Estimates, from a fitted model

For each compound: ML-estimated thermal conductivity λ [W/mK]; ML-estimated volume per atom [Å³ per atom]; ML-estimated fusion temperature [K]
Cd3GaSb3 | 1.71 29.2 766
RbInI3Cl | 0.388 42.2 595
Ca2.928Ba0.03Mn0.003Cr0.099Gd1.94Ge3O12 | 2.83 13.61 1921
Ca4O10PrSb3 (space group Cm) | 1.51 16.37 1446
CoPtH24S2O20 | 1.47 9.10 498
Sc4AsSe3 | 13.3 20.2 2323
Nd2Si2Se7 | 0.79 25.8 1305
BaCuAs0.8P0.2 | 2.20 24.7 1424
Zn0.05Fe4.95PB2 (space group I4/mcm) | 12.1 9.76 1661
RbNiTe2 | 3.34 30.6 992
Rb9La6Pb2I22Cl9 | 0.327 41.7 848
YAgGe | 2.44 20.4 1752
KMg2Cl5 | 1.70 25.1 831
NaTl2F3 | 0.72 19.01 675
CaIn2CoS2Se3 | 1.20 24.6 1224
EuNdS3 | 1.64 23.3 1782
Yb4Y9Er3S24 | 1.45 22.7 1823
In2BrSe2F | 1.38 26.7 967
AsSbTe | 1.06 28.1 756
AlGeTe3 (space group R-3) | 1.07 29.6 891
Sb0.74Bi0.26SI | 0.72 29.6 720
Co0.68Zn0.32O | 5.3 10.00 1732
Ti0.83V0.17S | 3.49 15.23 1977
Zn2Ge | 21.4 17.98 789